amorphous Ta21.7Te8O70.3 was studied in ML-HSE (remark: a learned potential made the glass), where its estimated gap with tail states equals 4.12 eV.

amorphous Ta15.4Si12.5Y3.4O68.7 was studied in ML-r²SCAN (remark: a learned potential made the glass), where its estimated gap with tail states equals 3.88 eV.

Within ML-HSE, amorphous aluminum-germanium-antimony-tellurium-selenium (7 at.% Al, 15 at.% Ge, 11 at.% Sb, 36 at.% Te and 31 at.% Se) (remark: a learned potential made the glass) is found to have an estimated gap without tail states of 1.65 eV.

Within ML-HSE, amorphous Si17.5Al16.4Sc2.6O63.5 (remark: a learned potential made the glass) is found to have an estimated gap with tail states of 5.65 eV.

Within ML-r²SCAN+D3, amorphous arsenic-tellurium-selenium (19 at.% As, 54 at.% Te and 27 at.% Se) (remark: a learned potential made the glass) is found to have an estimated gap without tail states of 1.04 eV.

Within ML-r²SCAN+D3, amorphous germanium-antimony-selenium (18 at.% Ge, 6 at.% Sb and 76 at.% Se) (remark: a learned potential made the glass) is found to have an estimated gap without tail states of 1.66 eV.

amorphous Si27.5Mg8.7O63.8 was studied in ML-r²SCAN (remark: a learned potential made the glass), where its estimated gap with tail states equals 4.47 eV.

amorphous Si48Al46Ti6 oxynitride with 32% N was studied in ML-r²SCAN (remark: a learned potential made the glass), where its estimated gap with tail states equals 2.29 eV.